- amorphous Te0.8Ge0.16Sr0.04: ML-r2SCAN with HSE06's shift (remark: a learned potential made the glass; this method failed a lab check) estimated Eg (Tauc) 0.62 eV
- amorphous Se69Ag31 oxide: ML-r2SCAN with HSE06's shift (remark: a learned potential made the glass; this method failed a lab check) estimated Eg (Tauc) 3.61 eV
- amorphous Bi0.73Sb0.27: ML-r2SCAN with HSE06's shift (remark: a learned potential made the glass; this method failed a lab check) estimated Eg (Tauc) 0.67 eV
- amorphous silicon hafnium oxynitride (Si0.72Hf0.28O1.714N0.19): ML-r2SCAN with HSE06's shift (remark: a learned potential made the glass; this method failed a lab check) estimated Eg (Tauc) 5.34 eV
- amorphous Se0.56Ge0.37Te0.07: ML-r2SCAN with HSE06's shift (remark: a learned potential made the glass; this method failed a lab check) estimated Eg (Tauc) 1.21 eV
- amorphous aluminum magnesium barium oxynitride (Al0.81Mg0.13Ba0.06O1.148N0.172): ML-r2SCAN with HSE06's shift (remark: a learned potential made the glass; this method failed a lab check) estimated Eg (Tauc) 4.84 eV
- amorphous Mg0.91Al0.09Ox: ML-r2SCAN with HSE06's shift (remark: a learned potential made the glass; this method failed a lab check) estimated Eg (Tauc) 4.23 eV
- amorphous Y54Te46 oxide: ML-r2SCAN with HSE06's shift (remark: a learned potential made the glass; this method failed a lab check) estimated Eg (Tauc) 3.87 eV
- amorphous S0.33Si0.28Te0.26Ge0.13: ML-r2SCAN with HSE06's shift (remark: a learned potential made the glass; this method failed a lab check) estimated Eg (Tauc) 1.39 eV
- amorphous Se0.59S0.28Ge0.13: ML-r2SCAN with HSE06's shift (remark: a learned potential made the glass; this method failed a lab check) estimated Eg (Tauc) 1.82 eV
- amorphous Se0.78Sb0.22: ML-r2SCAN with HSE06's shift (remark: a learned potential made the glass; this method failed a lab check) estimated Eg (Tauc) 1.21 eV
- amorphous Ta0.36Ti0.25Zr0.23Y0.16O2.1: ML-r2SCAN with HSE06's shift (remark: a learned potential made the glass; this method failed a lab check) estimated Eg (Tauc) 4.43 eV
- amorphous Zr41S46Te13: ML-r2SCAN with HSE06's shift (remark: a learned potential made the glass; this method failed a lab check) estimated Eg (Tauc) 2.11 eV
- amorphous Se0.67Ga0.33: ML-r2SCAN with HSE06's shift (remark: a learned potential made the glass; this method failed a lab check) estimated Eg (Tauc) 1.59 eV
- amorphous Te0.73Ta0.27: ML-r2SCAN with HSE06's shift (remark: a learned potential made the glass; this method failed a lab check) estimated Eg (Tauc) 1.19 eV
- amorphous silicon zirconium oxynitride (Si0.77Zr0.23O1.714N0.19): ML-r2SCAN with HSE06's shift (remark: a learned potential made the glass; this method failed a lab check) estimated Eg (Tauc) 5.00 eV
- amorphous Mg0.69P0.31O1.47: ML-r2SCAN with HSE06's shift (remark: a learned potential made the glass; this method failed a lab check) estimated Eg (Tauc) 5.88 eV
- amorphous Hf0.48W0.32La0.2O2.22: ML-r2SCAN with HSE06's shift (remark: a learned potential made the glass; this method failed a lab check) estimated Eg (Tauc) 4.29 eV
- amorphous Te0.44S0.32Sb0.24: ML-r2SCAN with HSE06's shift (remark: a learned potential made the glass; this method failed a lab check) estimated Eg (Tauc) 0.74 eV
- amorphous Si0.48Te0.44S0.08: ML-r2SCAN with HSE06's shift (remark: a learned potential made the glass; this method failed a lab check) estimated Eg (Tauc) 1.25 eV
- amorphous Lu62Zr38 oxide: ML-r2SCAN with HSE06's shift (remark: a learned potential made the glass; this method failed a lab check) estimated Eg (Tauc) 5.25 eV
- amorphous Hf45Sc23Si21Al11 oxide: ML-r2SCAN with HSE06's shift (remark: a learned potential made the glass; this method failed a lab check) estimated Eg (Tauc) 5.74 eV
- amorphous Fe56Ta29B15 oxide: ML-r2SCAN with HSE06's shift (remark: a learned potential made the glass; this method failed a lab check) estimated Eg (Tauc) 4.23 eV
- amorphous silicon boron oxynitride (Si0.61B0.39O0.688N0.745): ML-r2SCAN with HSE06's shift (remark: a learned potential made the glass; this method failed a lab check) estimated Eg (Tauc) 4.97 eV